compound  symmetry  system  theory  remark  result
Ag  Fm-3m  dilute Ga solute  ML-DFT (r2SCAN)  -  enthalpy of dissolution of the solute from its elemental form -0.03 eV
orthorhombic Ag3SbO4  Pmn2_1  -  ML-r2SCAN+rVV10  -  unscreened plasma frequency 0.27 eV
orthorhombic ordered Hf0.5Zr4.5Nb  Pmmm  -  ML-DFT (r2SCAN)  -  compression modulus 100 GPa
cubic Li2SnSbPt2S4  Fm-3  -  ML-r2SCAN+rVV10  -  ΔHf -0.73 eV/atom
hexagonal Zr (zirconium)  P6_3/mmc  dilute Al solute  ML-DFT (r2SCAN)  -  enthalpy of dissolution of the solute from its elemental form -0.83 eV
triclinic CsH3V2O7·H2O  P-1  -  ML-DFT (r2SCAN)  -  electron band mass 13.8 m0
W11.3La11Ge9.1O68.6 glass  -  -  ML-r2SCAN with HSE06's shift  a learned potential made the glass; this method failed a lab check  estimated E_Tauc 4.48 eV
In0.0625Ga0.9375As0.875P0.125–AlP heterointerface, (001) orientation, at the in-plane lattice constant of GaAs0.875P0.125  -  -  ML-HSE06+SOC  this method failed a lab check  conduction band lineup (AlP measured from In0.0625Ga0.9375As0.875P0.125) -0.36 eV